Cs2NaAs3O9 (P213)
functional: ML-r2SCAN+U
remark: without LO-TO splitting
ω_max(Γ): 937 cm^-1

orthorhombic Pb2CrO5(100) surface (Pna21)
functional: ML-r2SCAN meta-GGA
surface energy σ: 0.28 J/m²

amorphous Ti67Zr33 oxide
functional: ML-r2SCAN with HSE06's shift
remark: a learned potential made the glass; this method failed a lab check
estimated optical gap E_opt from Tauc extrapolation: 4.13 eV

monoclinic HfNbO4 (C2)
functional: ML-r2SCAN meta-GGA
incompressibility: 211 GPa

Ni2VMg (Fm-3m), (110) surface
functional: ML-r2SCAN meta-GGA
DFT-r2SCAN adsorption energy of atomic fluorine: -1.87 eV

rhombohedral Sn2(PO4)F (R3)
functional: ML-HSE06 hybrid DFT
estimated VBM–CBM gap: 4.43 eV

trigonal Ru35BeO2 (P3m1)
functional: ML-r2SCAN meta-GGA
formation enthalpy: -0.10 eV/atom

tetragonal Nb5Fe4Ag (P4/mmm)
functional: ML-r2SCAN meta-GGA
estimated VBM–CBM gap: 0.00 eV